Estimates only: a machine-learned model predicted what each named method would give, and no value below is a calculation or measurement. Some random noise has been added.

Based on ML-HSE06, the pair binding energy (energy of the isolated neutral defects minus that of the neutral pair) for Hf at a site normally held by Si next to F at a site normally held by Si in SiGe is estimated at 1.64 eV.
Within the ML-r2SCAN approximation, the interfacial dopant segregation energy for the Ni interstitial at an interface site in the Ru (hcp)/Ge(001) stack (remark: an idealized interface) takes the value about -1.7 eV.
The ML-r2SCAN interfacial dopant segregation energy for the Ru/Ge(001) interface with a single Na interstitial (remark: an idealized interface) is about -1.55 eV.
The ML-r2SCAN best-site segregation energy (interface minus semiconductor interior) for an interstitial Ni atom at the boundary between Si(111) and a film of Cd (remark: an idealized interface) is -1.2 eV.
The short answer is that the ML-HSE06 neutral-state binding energy for Be occupying one Ge site with the B_Ge substitutional defect as its nearest neighbour in SiGe, ordered as zinc blende (the real alloy is random) is 0.6 eV.
The ML-HSE06 number for the trap binding energy (last interstitial only, all species neutral, positive if trapped) of interstitial Fe added to a vacancy with two Be on neighbouring lattice sites in Ge (Fd-3m) is 2.22 eV.
Here the defect-pair binding energy for a complex of an interstitial Ti atom and one Co atom in an interstitial position at nearest-neighbour separation in bulk 2H-WS2 (remark: all defects neutral) is given by ML-HSE06 as 0.9 eV.
When an interstitial Zn atom and one Ag atom in an interstitial position on neighbouring sites in Sc2O3 is treated with ML-HSE06, the association energy (energy released on pairing, with all species neutral) is -0.19 eV.
Based on ML-r2SCAN, the work of adhesion (energy per area to part the interface into relaxed surfaces, leaving the impurity where the energy is lower) for an interface holding Cl at 0.25 monolayer coverage between V(110) and X1 oxyorthosilicate-type La2SiO5(-101) (remark: not checked against measurements) is estimated at 0.5 J/m².
